Estimated by a model fitted to DFT

We ran ML-predicted r2SCAN+rVV10 on the cubic MgAl$_2$O$_4$ (110)/palmierite-type Ba$_3$V$_2$O$_8$ (01$\bar{1}$2) interface and found that its work of separation is 1.5 J m-2. We ran ML-predicted r2SCAN+rVV10 on V(110) on Re-ended ReB2(0001) (rhenium diboride structure) (remark: this method has passed no lab check, and failed one on pairs that react) and found that its work of separation is 6.1 J m-2. When the cubic YZn (110)/cubic Laves phase HfMo$_2$ (110) interface is calculated with ML-predicted r2SCAN+rVV10, the work of separation is 3.2 J m-2. We ran ML-predicted r2SCAN+rVV10 on the tetragonal SrNb$_4$O$_6$ (001)/cubic YZn (100) interface and found that its work of separation is 1.9 J m-2. We ran ML-predicted r2SCAN+rVV10 on the cubic TiRu (100)/orthorhombic V$_3$B$_4$ (110) interface and found that its work of separation is 5 J m-2. When F-43m ZnS(110) on Fm-3m K2PdCl6(110) is calculated with ML-predicted r2SCAN+rVV10, the work of separation is 0.2 J m-2. When I41/amd WB(001) on Pm-3n Mo3Ge(100) is calculated with ML-predicted r2SCAN+rVV10, the work of separation is 4.1 J m-2. We ran ML-predicted r2SCAN+rVV10 on the cubic AuZn (110)/tetragonal NbAs (101) interface and found that its work of separation is 2.2 J m-2. We ran ML-predicted r2SCAN+rVV10 on the FeB-type ZrGe (110)/cubic LaRh$_2$ (100) interface and found that its work of separation is 2.9 J m-2. When the cubic Laves phase HfMo$_2$ (111)/tetragonal MgF$_2$ (101) interface is calculated with ML-predicted r2SCAN+rVV10 (remark: this method failed a lab check: work of separation), the work of separation is 1.2 J m-2. We ran ML-predicted r2SCAN+rVV10 on the cubic RbAu (100)/cubic MgSe (100) interface and found that its work of separation is 0.5 J m-2. We ran ML-predicted r2SCAN+rVV10 on the tetragonal Pt$_3$Ge (101)/CsCl-type ThTe (110) interface and found that its work of separation is 2.9 J m-2. When the B2 TiRe (110)/cubic Laves phase YNi$_2$ (111) interface is calculated with ML-predicted r2SCAN+rVV10, the work of separation is 3.7 J m-2. When the trigonal SrMg$_2$N$_2$ (0001)/orthorhombic RuAs$_2$ (001) interface is calculated with ML-predicted r2SCAN+rVV10, the work of separation is 1.5 J m-2. We ran ML-predicted r2SCAN+rVV10 on the tetragonal AgIn$_5$Se$_8$ (001)/cubic LiBr (100) interface and found that its work of separation is 0.2 J m-2. We ran ML-predicted r2SCAN+rVV10 on the hexagonal VB$_2$ (10$\bar{1}$2)/MoSi2-type TaNi$_2$ (110) interface and found that its work of separation is 4.4 J m-2. We ran ML-predicted r2SCAN+rVV10 on the cubic FeRh (100)/cubic TaC (100) interface and found that its work of separation is 3 J m-2. We ran ML-predicted r2SCAN+rVV10 on the NaCl-type NdS (100)/WC-type MoP (10$\bar{1}$1) interface and found that its work of separation is 2.2 J m-2. When the hexagonal MoS$_2$ (0001)/cubic AgCl (100) interface is calculated with ML-predicted r2SCAN+rVV10, the work of separation is 0.4 J m-2. We ran ML-predicted r2SCAN+rVV10 on Pm-3n V3Sb(100) on Pm-3m PrMg(100) and found that its work of separation is 2.6 J m-2. We ran ML-predicted r2SCAN+rVV10 on the monoclinic CoGe (100)/tetragonal BaSe$_3$ (001) interface (remark: this method failed a lab check: work of separation) and found that its work of separation is 1.5 J m-2. We ran ML-predicted r2SCAN+rVV10 on the tetragonal VNi$_3$ (001)/orthorhombic MoP$_2$ (010) interface and found that its work of separation is 3.3 J m-2. When the cubic Laves phase ZrW$_2$ (110)/γ-Sr$_2$GeSe$_4$ (100) interface is calculated with ML-predicted r2SCAN+rVV10 (remark: this method failed a lab check: work of separation), the work of separation is 2.4 J m-2. When the B2 ErMg (110)/hexagonal TaSi$_2$ (10$\bar{1}$0) interface is calculated with ML-predicted r2SCAN+rVV10, the work of separation is 3.2 J m-2.